Compound, Symmetry, System, Method, Remark, Result
CaGa2O4, P21/c, Ni on Ga's site, ML-DD-RSH-CAM, further charges may be stable, transition level above valence band (+1/0) 1.84 eV
C24 Ca11 Th1, Pm, -, ML-DFT-r2SCAN, -, bulk modulus 74 GPa
Y3BiO, Pm-3m, (211) surface, ML-DFT-r2SCAN, -, work function 3.11 eV
"amorphous aluminum-iron-titanium (62 at.% Al, 22 at.% Fe and 16 at.% Ti)", -, -, ML-DFT-r2SCAN, a learned potential made the glass, density 4.14 g/cm³
Cd1 I2, P-3m1, -, ML-r²SCAN+rVV10, -, hole mass 1.23 m_e
Ni1 O6 Rh1 Te1, Pbcn, "Ho substituting for Te (Ho_Te), in the growth that favours it most", ML-r²SCAN with HSE06 band edges, further charges may be stable, formation energy with Fermi level in mid gap 3.27 eV
Y3CuSiSe7, P63, -, ML-DFT-HSE06, -, estimated band gap 2.36 eV
S5 Sn1 Y2, Imm2, Sn-on-S antisite defect (Sn_S), ML-DFT-HSE06, further charges may be stable, transition level above valence band (0/-1) 1.93 eV